| formula | space group | case | theory | remark | result |
|---|---|---|---|---|---|
| Sc4PtTe | Pnma | (102) surface | ML-DFT-r2SCAN | - | E_surf 1.08 J/m^2 |
| β-(In0.25Ga0.75)2O3–β-(Al0.125Ga0.875)2O3 heterointerface, strained to β-AlIn0.5Ga0.5O3 (010) | - | - | an ML model of a dielectric-dependent hybrid + SOC | this method failed a lab check | band offset VBM(β-In0.5Ga1.5O3) − VBM(β-Al0.25Ga1.75O3) -0.03 eV |
| cubic TiRu(111)/monoclinic In2Si2O7(110) junction | - | - | ML-r2SCAN+rVV10 | this method failed a lab check | W_sep 2.69 J/m^2 |
| TcCoSr2O6 | P-1, triclinic | - | ML-DFT-HSE06 | - | predicted E_gap 1.14 eV |
| Sr3O2Br(11-21) surface | P-3m1, trigonal | - | ML-DFT-r2SCAN | - | E_surf 0.35 J/m^2 |
| SnTiFeO6 | P42nm, tetragonal | - | ML-r2SCAN+U and HSE06 | - | ε_inf 6.80 |
| BiMg2S(0001) surface | R-3m, rhombohedral | - | ML-DFT-r2SCAN | - | E_surf 0.44 J/m^2 |
| Ir2FeSe6(111) surface | Im-3m, cubic | - | ML-DFT-r2SCAN | - | workfunction 5.25 eV |
| Ga2Ba5C3(01-12) surface | R-3m, rhombohedral | - | ML-DFT-r2SCAN | - | workfunction 2.16 eV |
| amorphous SiO2–HfO2 dielectric stack whose tantalum oxide interlayer contains 10.9×10¹⁴ cations per square centimetre | - | - | ML-DFT-r2SCAN | a learned potential made the glass; this method failed a lab check; the HfO2 is largely crystalline | change in threshold voltage -0.220 V |
| BaCl2·H2O | Pnma, orthorhombic | - | ML-DFT-r2SCAN | - | ε_inf 2.83 |
| Ti4BaO9 | Pmmn, orthorhombic | - | ML-DFT-r2SCAN | - | lattice contribution to the thermal conductivity at 300 K (directional average, single isotope per element, r2SCAN + BTE) 2.46 W/(m K) |